Estimated by a model fitted to DFT

Within ML-estimated HSE06, the nearest-neighbour pair of Re at a site normally held by Zn and the O_i defect in InGaZnO4 (space group P2/m) (an ordered alloy) (remark: shallow levels aren't counted) is found to have a transition level above valence band (+1/0) of 2.57 eV.
Mn substituting for Zr paired with a Ta atom occupying a Hf site in HfZrO4 (space group Pc) (an ordered alloy) was studied in ML-HSE06, where its complex binding energy for total charge -1 equals 0.55 eV.